{"compound": "a-Nb19Pb16.8O64.2", "method": "ML-r²SCAN+rVV10", "remark": "a learned potential made the glass", "avg. bond length [Å]": 2.216}
{"compound": "a-Ga17.9In8.3Hf7.5Mg6O60.3", "method": "ML-r²SCAN+rVV10", "remark": "a learned potential made the glass", "avg. bond length [Å]": 2.018}
{"compound": "amorphous silicon-boron-oxygen-hydrogen (20 at.% Si, 19 at.% B, 19 at.% O and 42 at.% H, ρ = 2.336 g/cm³)", "method": "ML-r²SCAN+rVV10", "remark": "a learned potential made the glass", "avg. bond length [Å]": 1.771}
{"compound": "a-Hf23.9Al7.6Zr3.1O65.4", "method": "ML-r²SCAN+rVV10", "remark": "a learned potential made the glass", "avg. bond length [Å]": 2.061}
{"compound": "amorphous Zn73Hf27 oxide", "method": "ML-r²SCAN+rVV10", "remark": "a learned potential made the glass", "avg. bond length [Å]": 2.022}
{"compound": "amorphous Fe57Zr30Nb13 oxynitride with 34% N", "method": "ML-r²SCAN+rVV10", "remark": "a learned potential made the glass", "avg. bond length [Å]": 2.111}
{"compound": "a-Si16.2B11.6Zr7.4O64.7", "method": "ML-r²SCAN+rVV10", "remark": "a learned potential made the glass", "avg. bond length [Å]": 1.686}
{"compound": "a-Ge26.4Hf3.1Pb2.7Ti2.1O65.8", "method": "ML-r²SCAN+rVV10", "remark": "a learned potential made the glass", "avg. bond length [Å]": 1.888}
{"compound": "tungsten-cobalt-silicon-boron amorphous alloy (61 at.% W, 17 at.% Co, 12 at.% Si and 10 at.% B)", "method": "ML-r²SCAN", "remark": "a learned potential made the glass", "avg. bond length [Å]": 2.698}
{"compound": "amorphous Ni85Hf15 oxide", "method": "ML-r²SCAN+rVV10", "remark": "a learned potential made the glass", "avg. bond length [Å]": 2.084}
{"compound": "a-Si17.1Nb9.8Hf4.8O68.3", "method": "ML-r²SCAN+rVV10", "remark": "a learned potential made the glass", "avg. bond length [Å]": 1.808}
{"compound": "a-Ti27.2Ta4.3Ba1.7O66.8", "method": "ML-r²SCAN+rVV10", "remark": "a learned potential made the glass", "avg. bond length [Å]": 2.028}
{"compound": "amorphous Si36Hf35Y29 oxide", "method": "ML-r²SCAN+rVV10", "remark": "a learned potential made the glass", "avg. bond length [Å]": 2.053}
{"compound": "amorphous Zn41In25Ga25Sn9 oxide", "method": "ML-r²SCAN+rVV10", "remark": "a learned potential made the glass", "avg. bond length [Å]": 2.023}
{"compound": "amorphous boron-carbon-nitrogen (55 at.% B, 18 at.% C and 27 at.% N, ρ = 2.341 g/cm³)", "method": "ML-r²SCAN+rVV10", "remark": "a learned potential made the glass", "avg. bond length [Å]": 1.551}
{"compound": "amorphous Si69Li31 oxynitride with 9% N", "method": "ML-r²SCAN+rVV10", "remark": "a learned potential made the glass", "avg. bond length [Å]": 1.745}
{"compound": "amorphous Hf59Mo32Al9 oxide", "method": "ML-r²SCAN+rVV10", "remark": "a learned potential made the glass", "avg. bond length [Å]": 2.023}
{"compound": "amorphous Ni52N34Ta14", "method": "ML-r²SCAN", "remark": "a learned potential made the glass", "avg. bond length [Å]": 2.383}
{"compound": "amorphous C50Si50 at 2.299 g/cm³", "method": "ML-r²SCAN+rVV10", "remark": "a learned potential made the glass", "avg. bond length [Å]": 1.936}
{"compound": "amorphous cobalt-carbon (4 at.% Co and 96 at.% C, ρ = 3.399 g/cm³)", "method": "ML-r²SCAN+rVV10", "remark": "a learned potential made the glass", "avg. bond length [Å]": 1.551}
{"compound": "amorphous Hf48Mo25Te15La12 oxynitride with 24% N", "method": "ML-r²SCAN+rVV10", "remark": "a learned potential made the glass", "avg. bond length [Å]": 2.141}
{"compound": "amorphous Si66Co19B11Zn4", "method": "ML-r²SCAN", "remark": "a learned potential made the glass", "avg. bond length [Å]": 2.413}
{"compound": "amorphous Si67B23Lu10 oxynitride with 6% N", "method": "ML-r²SCAN+rVV10", "remark": "a learned potential made the glass", "avg. bond length [Å]": 1.680}
{"compound": "a-Sn29.2Hf3.1Zn1.7O66.1", "method": "ML-r²SCAN+rVV10", "remark": "a learned potential made the glass", "avg. bond length [Å]": 2.070}
{"compound": "a-Ti18.7Si14.7O66.7", "method": "ML-r²SCAN+rVV10", "remark": "a learned potential made the glass", "avg. bond length [Å]": 1.783}
{"compound": "gallium-arsenic amorphous alloy (65 at.% Ga and 35 at.% As)", "method": "ML-r²SCAN+rVV10", "remark": "a learned potential made the glass", "avg. bond length [Å]": 2.515}
{"compound": "zirconium-nickel-boron amorphous alloy (60 at.% Zr, 12 at.% Ni and 28 at.% B)", "method": "ML-r²SCAN", "remark": "a learned potential made the glass", "avg. bond length [Å]": 2.851}
{"compound": "amorphous germanium-arsenic-antimony-tellurium (11 at.% Ge, 51 at.% As, 15 at.% Sb and 23 at.% Te)", "method": "ML-r²SCAN+rVV10", "remark": "a learned potential made the glass", "avg. bond length [Å]": 2.614}
{"compound": "amorphous Al58Cu42", "method": "ML-r²SCAN", "remark": "a learned potential made the glass", "avg. bond length [Å]": 2.652}
{"compound": "amorphous germanium-tellurium-selenium (27 at.% Ge, 29 at.% Te and 44 at.% Se)", "method": "ML-r²SCAN+rVV10", "remark": "a learned potential made the glass", "avg. bond length [Å]": 2.487}
{"compound": "amorphous Mo54Si38La8 oxide", "method": "ML-r²SCAN+rVV10", "remark": "a learned potential made the glass", "avg. bond length [Å]": 1.874}
{"compound": "nickel-gallium-boron amorphous alloy (66 at.% Ni, 23 at.% Ga and 11 at.% B)", "method": "ML-r²SCAN", "remark": "a learned potential made the glass", "avg. bond length [Å]": 2.460}